To the reader: each result here is what a machine-learned model estimates the named functional would give, not a calculation or measurement. Some random noise has been added.

Entry for an interstitial Mo atom held at the Bi3V cluster in silicon: ML-estimated HSE06 trap binding energy (last interstitial only, all species neutral, positive if trapped) = 1.2 eV.
Using ML-estimated HSE06, we find that the binding energy (drop in energy from two distant neutral defects to one neutral pair) for Si containing a single Ru interstitial and the W-on-Si substitution as nearest neighbours is 1.8 eV.
We report the ML-estimated HSE06 binding energy (neutral pair relative to its separate neutral parts, positive if bound) for H substituting for Si adjacent to substitutional Sr on the Si site in Si (Fd-3m) as 3.2 eV.
The ML-estimated HSE06 result for the neutral-interstitial binding energy of the defect in germanium made by adding an extra Fe atom between lattice sites to a vacant site bordered by two Sb in substitutional positions is 2.7 eV.
For one Co atom in an interstitial position and the Be-on-Ge substitution on neighbouring sites in germanium, the neutral-pair binding energy expected from ML-estimated HSE06 is 1.84 eV.
Applied to the complex formed when Cl at an interstitial site joins a vacancy decorated with three Al on adjacent substitutional sites in germanium, ML-estimated HSE06 gives the sequential binding energy (energy with which the preformed neutral cluster holds one further neutral interstitial) as 4.53 eV.
The ML-estimated HSE06 prediction for the binding energy (cost of moving the two defects far apart, all species neutral) of substitutional F on the Ge site next to W on the Ge sublattice in Ge (Fd-3m) is about 1.8 eV.
Here the neutral binding energy (referenced to the two isolated neutral defects, positive if pairing is favoured) for substitutional Ga on the Ge site adjacent to the Cu interstitial in Ge (Fd-3m) is given by ML-estimated HSE06 as about 1.24 eV.
For Pd on the Si sublattice paired with one Ni atom in place of a host Si atom at nearest-neighbour distance in Si (Fd-3m), we find the ML-estimated HSE06 complex binding energy (sum of the two neutral formation energies minus that of the neutral pair) to be 0.8 eV.
